scandium gallium nitride (ScGa3N4) (space group Cm), C_N, optimal growth conditions for forming the defect / ML-r2SCAN with HSE06 band edges (remark: further charges may be stable) / midgap formation energy: 1.81 eV
S-doped Ni at 750 K / ML-DFT-r2SCAN / ΔG_seg at grain boundaries: -1.21 eV